Estimates, from a fitted model

Columns: ML-estimated elastic constant C13 [gigapascals]; ML-estimated highest phonon frequency [cm-1]; ML-estimated Young's modulus [gigapascals]; ML-estimated enthalpy of formation ΔH_f [eV/atom]; ML-estimated incompressibility [GPa]
sodium gallium tin oxide NaGaSnO$_{4}$ 68 755 130 -2.08 109
Mn$_{0.784}$Co$_{0.196}$Mg$_{0.01}$Ca$_{0.01}$CO$_{3}$ 73 1496 110 -1.78 110
HfP$_{2}$Ru$_{2}$ 152 486 260 -0.93 206
YNi$_{2}$B$_{1.6}$Br$_{0.4}$C [I4/mmm] 108 1055 180 -0.61 158
Sc-Ni compound Sc$_{2}$Ni 60 253 65 -0.38 83
yttrium nickel gallium carbide YNi$_{2}$Ga$_{2}$C 97 603 160 -0.53 140
Co4Ni2Ge3B6Mo15 170 540 330 -0.32 272
terbium aluminum platinum germanide Tb$_{2}$Al$_{4}$PtGe$_{2}$ 61 346 110 -0.84 98
Nb-Ni compound NbNi$_{2}$ 130 248 220 -0.23 202
Ni-In compound Ni$_{5}$In$_{3}$ 90 272 140 -0.20 136
erbium cerium vanadium oxide Er$_{0.8}$Ce$_{0.2}$VO$_{4}$ 80 901 130 -3.18 135
F2 2.73 1108 9 -0.22 4.01
Ba2NCl 29.8 347 53 -1.63 43.2
Ni-Zn compound Ni$_{0.8}$Zn$_{0.2}$ 145 281 190 -0.13 168